Predictions of a model fitted to DFT for known or invented materials (not simulated directly)

ML-r2SCAN+U predicts that rhombohedral Sr7BaMnTi7O24 (R3m) has an energy separation to the next valence band of the same spin of 0.000 eV.